A fitted model's guesses for possibly hypothetical materials

ML-r²SCAN+rVV10 predicts that MoN2 (Fm-3m) has a predicted band gap of 0.00 eV.
ML-r2SCAN gives Cs₂RbK₃F₆ (C2/m, monoclinic) a hole eff. mass of 6.6 m₀.